Surrogate-model predictions

With surrogate r2SCAN+rVV10, we obtain for the hexagonal Re(0001)/orthorhombic TiGe2(010) interface a W_sep of 3.65 J m⁻².

With surrogate r2SCAN+rVV10, we obtain for Cmcm ZrGe2(010) on Pm-3m ScPt(110) a W_sep of 2.63 J m⁻².

With surrogate r2SCAN+rVV10, we obtain for the cubic LaZn(110)/monoclinic AlGa3N4(010) [wurtzite (11-20)] interface (remark: this method failed a lab check: work of separation) a W_sep of 1.94 J m⁻².

With surrogate r2SCAN+rVV10, we obtain for the cubic HfRu(100)/delafossite PtCoO2(0001) interface a W_sep of 7.06 J m⁻².

With surrogate r2SCAN+rVV10, we obtain for the fcc Co(110)/rhombohedral CdCl2(0001) interface (remark: this method failed a lab check: work of separation) a W_sep of 0.46 J m⁻².

With surrogate r2SCAN+rVV10, we obtain for Fm-3m Rh2P(110) on F-43m SiC(110) (remark: this method failed a lab check: work of separation) a W_sep of 2.73 J m⁻².

Calculations on the hexagonal Zr5Si3(10-10)/orthorhombic NdGaO3(100) interface with surrogate r2SCAN+rVV10 (remark: this method failed a lab check: work of separation) yield a W_sep of 3 J m⁻².

Calculations on a Ce(111)/NbN(001) stack with surrogate r2SCAN+rVV10 (remark: this method has passed no lab check, and failed one on pairs that react) yield a W_sep of 2.56 J m⁻².